Task: estimate the ML-r2SCAN result for CrNi on amorphous SiO2 (remark: a learned potential made the glass; this method failed a lab check).
Answer: effective work function 4.30 eV

Task: estimate the ML-r2SCAN result for the interface between crystalline TaWN2 and a-HfO2 (remark: a learned potential made the glass; this method failed a lab check).
Answer: effective work function 4.60 eV

Q: What does ML-r2SCAN give for crystalline Ti3IrC4 on amorphous Al2O3 with 4.5 O/nm² between them (remark: a learned potential made the glass; this method failed a lab check)?
A: The effective work function is 4.02 eV.

Task: estimate the ML-r2SCAN result for the interface between crystalline Ta3WN4 and a-Al2O3 (remark: a learned potential made the glass; this method failed a lab check).
Answer: effective work function 5.01 eV

Q: What does ML-r2SCAN give for the interface between HfCa and a-HfO2 (remark: a learned potential made the glass; this method failed a lab check)?
A: The effective work function is 3.26 eV.

Task: estimate the ML-r2SCAN result for Pd3Ti on amorphous HfO2 with 4.5 O/nm² between them (remark: a learned potential made the glass; this method failed a lab check).
Answer: effective work function 4.79 eV

Q: What does ML-r2SCAN give for the interface between NiRh and a-Al2O3 (remark: a learned potential made the glass; this method failed a lab check)?
A: The effective work function is 4.63 eV.

Q: What does ML-r2SCAN give for crystalline Zr3Rh on amorphous HfO2 (remark: a learned potential made the glass; this method failed a lab check)?
A: The effective work function is 3.55 eV.

Q: What does ML-r2SCAN give for the interface between crystalline Au3Ag and a-ZrO2 (remark: a learned potential made the glass; this method failed a lab check)?
A: The effective work function is 4.76 eV.

Q: What does ML-r2SCAN give for the interface between crystalline TcW and a-ZrO2 (remark: a learned potential made the glass; this method failed a lab check)?
A: The effective work function is 4.09 eV.

Task: estimate the ML-r2SCAN result for the interface between PdIr and a-SiO2 (remark: a learned potential made the glass; this method failed a lab check).
Answer: effective work function 4.63 eV

Task: estimate the ML-r2SCAN result for the interface between crystalline IrBe and a-Al2O3, with 7 O/nm² at the interface (remark: a learned potential made the glass; this method failed a lab check).
Answer: effective work function 5.09 eV

Q: What does ML-r2SCAN give for the interface between crystalline titanium and a-ZrO2, with 2 O/nm² at the interface (remark: a learned potential made the glass; this method failed a lab check)?
A: The effective work function is 3.52 eV.

Task: estimate the ML-r2SCAN result for Ba3Sb on amorphous Al2O3 with 4.5 O/nm² between them (remark: a learned potential made the glass; this method failed a lab check).
Answer: effective work function 3.19 eV

Q: What does ML-r2SCAN give for Pt3Mg on amorphous HfO2 (remark: a learned potential made the glass; this method failed a lab check)?
A: The effective work function is 4.50 eV.

Q: What does ML-r2SCAN give for the interface between Ni3Ir and a-HfO2, with 2 O/nm² at the interface (remark: a learned potential made the glass; this method failed a lab check)?
A: The effective work function is 4.81 eV.

Q: What does ML-r2SCAN give for crystalline HfPt on amorphous HfO2 (remark: a learned potential made the glass; this method failed a lab check)?
A: The effective work function is 3.70 eV.

Task: estimate the ML-r2SCAN result for the interface between Cu3Al and a-ZrO2 (remark: a learned potential made the glass; this method failed a lab check).
Answer: effective work function 3.96 eV

Task: estimate the ML-r2SCAN result for the interface between crystalline NbZrC2 and a-HfSiO4 (remark: a learned potential made the glass; this method failed a lab check).
Answer: effective work function 4.28 eV

Task: estimate the ML-r2SCAN result for the interface between Mn3Hf and a-Al2O3 (remark: a learned potential made the glass; this method failed a lab check).
Answer: effective work function 3.78 eV

Task: estimate the ML-r2SCAN result for the interface between Si3Ag and a-HfO2 (remark: a learned potential made the glass; this method failed a lab check).
Answer: effective work function 3.69 eV

Q: What does ML-r2SCAN give for the interface between crystalline Ta3TiN4 and a-HfO2, with 2 O/nm² at the interface (remark: a learned potential made the glass; this method failed a lab check)?
A: The effective work function is 4.18 eV.

Q: What does ML-r2SCAN give for the interface between largely disordered RhZr and a-ZrO2, with 4.5 O/nm² at the interface (remark: a learned potential made the glass; this method failed a lab check)?
A: The effective work function is 3.69 eV.

Q: What does ML-r2SCAN give for the interface between Ca3Ir and a-HfSiO4 (remark: a learned potential made the glass; this method failed a lab check)?
A: The effective work function is 3.69 eV.

Task: estimate the ML-r2SCAN result for the interface between V3Tc and a-SiO2 (remark: a learned potential made the glass; this method failed a lab check).
Answer: effective work function 3.99 eV

Task: estimate the ML-r2SCAN result for the interface between largely disordered Pt3Sr and a-HfO2 (remark: a learned potential made the glass; this method failed a lab check).
Answer: effective work function 4.24 eV

Task: estimate the ML-r2SCAN result for BaNb on amorphous Al2O3 with 7 O/nm² between them (remark: a learned potential made the glass; this method failed a lab check).
Answer: effective work function 3.09 eV

Q: What does ML-r2SCAN give for the interface between Lu3Ta and a-Al2O3 (remark: a learned potential made the glass; this method failed a lab check)?
A: The effective work function is 3.40 eV.

Q: What does ML-r2SCAN give for InSn on amorphous ZrO2 (remark: a learned potential made the glass; this method failed a lab check)?
A: The effective work function is 4.13 eV.

Task: estimate the ML-r2SCAN result for Mo3Tl on amorphous ZrO2 (remark: a learned potential made the glass; this method failed a lab check).
Answer: effective work function 4.08 eV

Task: estimate the ML-r2SCAN result for the interface between Mg3Sr and a-Al2O3 (remark: a learned potential made the glass; this method failed a lab check).
Answer: effective work function 3.30 eV

Q: What does ML-r2SCAN give for the interface between crystalline Au3Mo and a-HfSiO4 (remark: a learned potential made the glass; this method failed a lab check)?
A: The effective work function is 4.94 eV.